Approximate values from a learned model (not calculations).

ML-r2SCAN+rVV10 shifted to the HSE06 gap run on FrTlCl₂ in P4/nmm, no. 129 finished: Δn(λ → ∞) = 0.024
ML-r2SCAN+rVV10 shifted to the HSE06 gap run on C₁₄P₄Cl₄F₆ in P1̄, no. 2 finished: Δn(λ → ∞) = 0.4
ML-r2SCAN+U shifted to the HSE06 gap run on Mg30ZrVO32 in P4/mmm finished: Δn(λ → ∞) = 0.006
ML-r2SCAN+U shifted to the HSE06 gap run on MgMnP₂O₇ in P1̄, no. 2 finished: Δn(λ → ∞) = 0.023
ML-r2SCAN+rVV10 shifted to the HSE06 gap run on CeBeTl₂Bi₂S₇ in C2/m, no. 12 finished: Δn(λ → ∞) = 0.12
ML-r2SCAN shifted to the HSE06 gap run on Li3VO4 in P-421c finished: Δn(λ → ∞) = 0.011
ML-r2SCAN+rVV10 shifted to the HSE06 gap run on SrTe₂ in I4/mcm, no. 140 finished: Δn(λ → ∞) = 0.7
ML-r2SCAN+U shifted to the HSE06 gap run on Sr2Ni2AlF11 in P32 finished: Δn(λ → ∞) = 0.007
ML-r2SCAN+U shifted to the HSE06 gap run on Tl2CuMn(P2O7)2 in P1 finished: Δn(λ → ∞) = 0.08
ML-r2SCAN+rVV10 shifted to the HSE06 gap run on ClBiS₂ in Ibam, no. 72 finished: Δn(λ → ∞) = 0.4
ML-r2SCAN+rVV10 shifted to the HSE06 gap run on B₅H₈O₄ in C2/c, no. 15 finished: Δn(λ → ∞) = 0.07
ML-r2SCAN shifted to the HSE06 gap run on Zn₃Rh₂O₆ in I4̄2m, no. 121 finished: Δn(λ → ∞) = 0.06
ML-r2SCAN+U+rVV10 shifted to the HSE06 gap run on ordered Cd₀.₅Zn₀.₅Br₂ in P3̄1m, no. 162 finished: Δn(λ → ∞) = 0.04
ML-r2SCAN shifted to the HSE06 gap run on Ag₂In₂GeS₆ in Cc, no. 9 finished: Δn(λ → ∞) = 0.03
ML-r2SCAN+rVV10 shifted to the HSE06 gap run on Ag₂CdGeTe₂S₂ in C2, no. 5 finished: Δn(λ → ∞) = 0.14
ML-r2SCAN+rVV10 shifted to the HSE06 gap run on C₁₅H₁₂Tl₄O₄S in P1̄, no. 2 finished: Δn(λ → ∞) = 0.20
ML-r2SCAN shifted to the HSE06 gap run on NpTe₂ClO₈ in C2/m, no. 12 finished: Δn(λ → ∞) = 0.21
ML-r2SCAN+rVV10 shifted to the HSE06 gap run on Y₂SiBr₂ in P3̄m1, no. 164 finished: Δn(λ → ∞) = 1.2
ML-r2SCAN shifted to the HSE06 gap run on CaZnF4 in I41/a finished: Δn(λ → ∞) = 0.007
ML-r2SCAN+U shifted to the HSE06 gap run on Na₂MnFe₂(NO₄)₃ in C2/c, no. 15 finished: Δn(λ → ∞) = 0.15
ML-r2SCAN+rVV10 shifted to the HSE06 gap run on B18H30N4O8Ga2 in P-1 finished: Δn(λ → ∞) = 0.11
ML-r2SCAN+rVV10 shifted to the HSE06 gap run on Dy(HTeO₃)(TeO₃) in Pca2₁, no. 29 finished: Δn(λ → ∞) = 0.09
ML-r2SCAN+rVV10 shifted to the HSE06 gap run on BaAgTeF in P4/nmm, no. 129 finished: Δn(λ → ∞) = 0.08
ML-r2SCAN+U+rVV10 shifted to the HSE06 gap run on K₅Ti₃Au₃Cl₁₁ in Cmcm, no. 63 finished: Δn(λ → ∞) = 0.3